A fitted model's guesses for materials that may not exist (not simulated directly):

cobalt containing dissolved technetium at 500 kelvin | ML-r2SCAN meta-GGA | segregation free energy at grain boundaries (ΔF_seg) -0.24 eV
H in Ti at 650 K | ML-r2SCAN meta-GGA | segregation free energy at grain boundaries (ΔF_seg) 0.01 eV